Surrogate-model predictions

crystal & method & remark & ideal work of separation (W$_{sep}$) [J/m²] \\
\hline
Nb$_{5}$N$_{6}$ (0001) on ZrRu (111) & ML-r2SCAN+rVV10 & - & 3.4 \\
Ta$_{3}$N$_{5}$ (110) on YTaO$_{4}$ (001) & ML-r2SCAN+rVV10 & - & 1.5 \\
PtSn (10$\bar{1}$0) on CoF$_{2}$ (100) & ML-r2SCAN+rVV10 & this method failed a lab check: work of separation & 0.6 \\
NbB (111) on ZnPtF$_{6}$ (01$\bar{1}$2) & ML-r2SCAN+rVV10 & this method failed a lab check: work of separation & 2.5 \\
Pm-3m LiTl(100) on Fd-3m MgIn2S4(100) & ML-r2SCAN+rVV10 & this method failed a lab check: work of separation & 1.6 \\
Pm-3n Mo3Si(110) on R-3m KHoS2(10-14) & ML-r2SCAN+rVV10 & this method failed a lab check: work of separation & 1.8 \\
P4mm BaTiO3(100) on Fddd RuAl2(111) & ML-r2SCAN+rVV10 & - & 2 \\
cubic ZrO$_{2}$ (111) on BiPO$_{4}$ (10$\bar{1}$0) & ML-r2SCAN+rVV10 & - & 1.2 \\